| Compound | Space group | Functional | Worst-axis resistivity scaling figure of merit ρ0 × λ [×10⁻¹⁶ Ω m²] |
|---|---|---|---|
| Ir8NiGe2 | Pmc21 | ML-DFT-r2SCAN | 27.5 |